Estimates, from a fitted model

# ML-estimated room-temperature thermal conductivity [W/(cm K)]; ML-estimated melting temperature [K]; ML-estimated Young's modulus [GPa]; ML-estimated compression modulus [GPa]
Hg(GaTe₂)₂: 0.0126, 998, 46.5, 32
CsIn₂Te₂I₃: 0.00392, 747, 17.3, 12
Cu₂SrSnSe₄: 0.0086, 1094, 52, 43
In₀.₆₈Cu₁.₃₂Se₂.₀₅: 0.059, 1106, 54, 61
BaCS₃ (Pnma): 0.0109, 993, 29.1, 26
Tb₀.₀₈Bi₁.₉₂Te₃: 0.0119, 896, 47.7, 35
NaTl₃F₄: 0.0071, 670, 27.2, 26
Br₂O₅: 0.0219, 378, 28.3, 17
LaVPO: 0.0432, 1955, 129, 110
SnS₀.₄₃Se₀.₅₇: 0.0109, 1067, 48.8, 36
ZnSnP₀.₉As₁.₁: 0.0343, 1100, 91, 66
BaCoSb: 0.0179, 1371, 61, 51
SmLaW₂O₉: 0.0189, 1744, 118, 120
La2Zr2Se7: 0.0083, 1673, 77, 67
TbP₃: 0.0325, 1521, 110, 77
Cu₁₂Bi₄S₁₃: 0.0054, 972, 38.3, 43
Zr₂Cd₃S₇: 0.0140, 1408, 63, 65
ZrMnTe₂SeO₁₀: 0.0170, 1196, 78, 52
AgAl₅S₈: 0.0233, 1459, 62, 52
BaH₄SeO₆: 0.0112, 701, 33.9, 31
Y₄IrO₈: 0.0318, 2184, 179, 160
Nb₀.₅V₀.₅S₂: 0.0486, 1393, 74, 54
BaPdO₃: 0.0378, 1567, 81, 90
Tb₂NCl₃: 0.0160, 1331, 63, 51
TiSbRh: 0.143, 1792, 155, 140
Pr₂In₂Sn₂SO₉: 0.0247, 1823, 151, 140
Ca₁.₀₀₄Mg₀.₉₈₂Fe₀.₀₁₁Mn₀.₀₀₀₈Ni₀.₀₀₂₂C₂O₆: 0.057, 1320, 119, 100
Mg₂Si₀.₅Ge₀.₅: 0.0409, 1338, 107, 54
TiFeCo0.25Sb0.7As0.3: 0.069, 1572, 195, 140
NdPrO₃: 0.0203, 2387, 153, 140
SrNi₁₀Si₆: 0.137, 1557, 207, 160
Fe3Cl7: 0.0255, 812, 31.9, 22